Machine-learning estimates, not calculations

Crystal & System & Functional & Remark & E(+1/0) − E_VBM [eV] \\
\hline
monoclinic HfO2 & Re_Hf-W_Hf pair & surrogate HSE06 & shallow levels aren't counted & 3.7 \\